Machine-learning estimates, not calculations

monoclinic Ga<sub>2</sub>O<sub>3</sub>, pair made of a missing Ga atom and a missing Ga atom (v<sub>Ga</sub>–v<sub>Ga</sub>) / surrogate DFT-HSE06 / E<sub>b</sub> (Fermi energy at mid-gap, positive = bound) 0.56 eV
ordered Hf<sub>0.5</sub>Zr<sub>0.5</sub>O<sub>2</sub> [Pc, monoclinic], pair made of P on the O site and P on the Zr site (P<sub>O</sub>–P<sub>Zr</sub>), ordered alloy structure / ML-predicted DFT-HSE06 (remark: shallow levels aren't counted) / (+6/+8) level relative to the valence band maximum 1.04 eV